These calculated values have been blurred a little, so none is exact.

For diffusion of interstitial Zr in hexagonal tungsten(IV) selenide (WSe2) (P63/mmc, bulk 2H, q = +2, unpaired electrons: 2) (remark: r2SCAN's barrier changed by -0.15 eV from the smaller supercell to the larger, so it may not be converged in the cell's size), approximate r2SCAN gives the upper bound on the migration barrier (in all three dimensions) as about 3.7 eV.
Within approximate r2SCAN, the migration barrier (in all three dimensions) for diffusion of Si-site O via Si vacancies in cubic carborundum (SiC) (F-43m, 3C, q = 0, unpaired electrons: 2) (remark: The search reached its limit of time before it had tried every likely hop, so a lower path is likelier than usual; In r2SCAN the search met a form with two or more host atoms on other elements' sites, 4.7 eV under the path's top; The r2SCAN search in 128 sites also met a path whose top is at only about 6.1 eV; If the spin changes on the way, to 0 unpaired electrons, the barrier in r2SCAN could be as low as 4.90 eV, or lower if opposite spins part; If the spin changes on the way, to 0 unpaired electrons, the barrier in HSE06 could be as low as 5.23 eV, or lower if opposite spins part; In r2SCAN, in the smaller cell, this record's own spin lies at only 5.03 eV at the highest saddle of the path with 0 unpaired electrons) comes to 7.31 eV.
Property: segregation energy per defect; system: a (11-22) grain boundary in ruthenium with sulfur occupying interstitial position 2; approximate r2SCAN value: about 0.0 eV.
What does approximate HSE06+SOC give for the electron barrier from the first layer into the second of an InxGa1−xAs (x = 0.6875)/GaAs1−xSbx (x = 0.4375) heterostructure on GaP0.3125Sb0.6875(001)? 0.34 eV.
This section concerns a Bi–vacancy defect pair (BiGe–VGe) in α-germanium, whose binding energy (positive if they attract) (between neutral defects) in approximate HSE06 is 2.51 eV.
For a N–H defect pair (N_O–H_i) in monoclinic zirconium oxide (P21/c), the transition level above valence band (+2/0) at the approximate r2SCAN level of theory is 1.12 eV.
The table lists the approximate HSE06 top of the highest hop in which the guest moves for diffusion of As-site N via As vacancies in cubic gallium(III) arsenide (GaAs) (F-43m, zinc-blende, q = -1) (remark: The lowest form's or the saddle's largest moves, in the smaller cell and then in HSE06, add up to over 0.8 Å, so HSE06's value is less sure) as about 2.31 eV.
